formula, theory, unrelaxed interfacial cleavage energy [J m-2]
1L-SnS2 supported on Cu(111), ML-r2SCAN+rVV10, 1.96
1L-PbI2 supported on Co(0001), ML-r2SCAN+rVV10, 0.59
1L-α-In2Se3 (tetrahedral In down) supported on Ru(10-11), ML-r2SCAN+rVV10, 4.20
1L-SnS supported on Re(10-10), ML-r2SCAN+rVV10, 3.11
1L-BiOI supported on Td-WTe2, ML-r2SCAN+rVV10, 0.21
1L-MoS2 supported on Cu(111), ML-r2SCAN+rVV10, 1.00
1L-SnSe supported on RuAl(110), ML-r2SCAN+rVV10, 2.73
1L-ZrS2 supported on Rh(111), ML-r2SCAN+rVV10, 1.92
monolayer ZrNCl on HfSiS, ML-r2SCAN+rVV10, 0.24
1L-InSe supported on Fe(110), ML-r2SCAN+rVV10, 2.31
1L-MoSSe (S side down) supported on TiN(110), ML-r2SCAN+rVV10, 1.40
1L-GaSe supported on ZrN(100), ML-r2SCAN+rVV10, 1.21